Estimated by a model fitted to DFT

Mg(0001) on GeO2(0001) (quartz structure) by estimated r2SCAN+rVV10 (remark: this method failed a lab check: a work of adhesion's change between two substrates) => work of separation 0.4 J/m²
P213 CoSi(110) on Pnma GeS(100) by estimated r2SCAN+rVV10 (remark: this method failed a lab check: work of separation) => work of separation 0.86 J/m²